These calculated values have been blurred a little, so none is exact

When In migration by the interstitial mechanism in BeO (P63mc) (wurtzite, charge +1) is calculated with approximate HSE06, the migration energy (E_m) for three-dimensional transport is 2.32 eV.
When a Si-on-C antisite defect paired with a Mg substitutional on Si in 4H-silicon carbide (No. 186) is calculated with approximate HSE06 (remark: Mg_Si–Si_C(+4) may not be converged), the (3+/4+) charge transition level above the VBM is 0.88 eV.
We ran approximate HSE06 on a Zr substitutional on Al paired with a F substitutional on O in α-alumina (No. 167) (remark: some electrons of F_O–Zr_Al(-3) may be the host's own) and found that its association energy (positive means attraction) for F_O⁻ + Zr_Al⁻ + e⁻ → (F_O–Zr_Al)³⁻ is 2.9 eV.
When a Zr substitutional on Ga paired with a Li substitutional on Ga in beta-gallium oxide is calculated with approximate HSE06, the association energy (positive means attraction) for neutral pair from neutral constituents is 3.92 eV.
When diffusion of interstitial Cr in α-quartz silica (No. 154) (charge state 0, unpaired electrons: 4) is calculated with approximate r2SCAN, the ΔE_m ([0 0 1] direction) is 0.71 eV.
We ran approximate r2SCAN on diffusion of interstitial Pt in monoclinic zirconia (No. 14) (charge state 0) (remark: The lowest form's or the saddle's largest moves, in the smaller cell and then in HSE06, add up to over 0.8 Å, so HSE06's value is less sure) and found that its migration energy barrier E_m parallel to the (1 0 0) plane is 2.61 eV.
We ran approximate HSE06 on Ge on Si's site next to interstitial Li in diamond cubic Si (Fd-3m) and found that its association energy (positive means attraction) for Fermi energy at the conduction band edge is -0.21 eV.
We ran approximate HSE06 on a Sc substitutional on Mg paired with a Ga substitutional on Mg in magnesium oxide and found that its association energy (positive means attraction) for Ga_Mg⁻ + Sc_Mg⁰ → (Ga_Mg–Sc_Mg)⁻ is 0.51 eV.
We ran approximate HSE06 on a Sc substitutional on Ga paired with a Li substitutional on Ga in gallium nitride and found that its (0/+) charge transition level above the VBM is -0.21 eV.
When Sc on Hf's site next to Y on Hf's site in HfZrO4 (Pc) (an ordered alloy) is calculated with approximate HSE06 (remark: the host may rearrange around Sc_Hf–Y_Hf(+2); the host may rearrange around Sc_Hf–Y_Hf(+1)), the (+/2+) charge transition level above the VBM is 0.11 eV.
We ran approximate HSE06 on a Zn-on-Ga antisite defect paired with an Al substitutional on Ga in IGZO (No. 10) (ordered alloy structure) and found that its (-/0) charge transition level above the VBM is 0.43 eV.
We ran approximate HSE06 on interstitial N paired with interstitial N in monoclinic hafnium oxide (remark: N_i can rearrange into a lower defect) and found that its association energy (positive means attraction) for Nᵢ⁰ + Nᵢ⁰ → (Nᵢ–Nᵢ)⁰ is 2.94 eV.